{"formula": "C2H6ONBr", "sg": "P21/m", "xc": "ML-HSE06", "estimated band-gap energy (incl. SOC) [eV]": 5.5}
{"formula": "Mg5BaTe6", "sg": "C2/m", "xc": "ML-r2SCAN+rVV10", "estimated band-gap energy (incl. SOC) [eV]": 1.5}
{"formula": "In2SiS5", "sg": "P1", "xc": "ML-HSE06", "estimated band-gap energy (incl. SOC) [eV]": 2.7}
{"formula": "Ag6Sb2AsI3", "sg": "C2/m", "xc": "ML-r2SCAN+rVV10", "estimated band-gap energy (incl. SOC) [eV]": 0.4}
{"formula": "Mg6Th2PIn", "sg": "P21", "xc": "ML-HSE06", "estimated band-gap energy (incl. SOC) [eV]": 0.0}
{"formula": "AgTl3Te2", "sg": "R-3c", "xc": "ML-HSE06", "estimated band-gap energy (incl. SOC) [eV]": 0.5}
{"formula": "Os2NiP2", "sg": "I4/mmm", "xc": "ML-HSE06", "estimated band-gap energy (incl. SOC) [eV]": 0.0}
{"formula": "YKCs2P2", "sg": "Ibam", "xc": "ML-HSE06", "estimated band-gap energy (incl. SOC) [eV]": 1.9}